According to ML-r2SCAN+rVV10 with HSE06 band edges, P63/mmc Hf(0001) on R-3m CaGa2As2(10-14), fit 2 (remark: this method failed a lab check) has a Schottky barrier Φ_n of 0.6 eV.
According to ML-HSE06 hybrid DFT, ZrBeN2 (space group Pna21) has an estimated E_gap of 3.5 eV.
At the ML model of a dielectric-dependent hybrid with spin–orbit coupling level, KSb0.25Nb0.75O3/NaSbO3, (001) orientation, at the in-plane lattice constant of CaTiO3 (remark: this method failed a lab check) shows a band offset VBM(KNb0.75Sb0.25O3) − VBM(NaSbO3) of 0.7 eV.
According to ML-r2SCAN+U+rVV10, Ni2Ge(BO3)2 (space group R-3) has a modulus of rigidity of 60 GPa.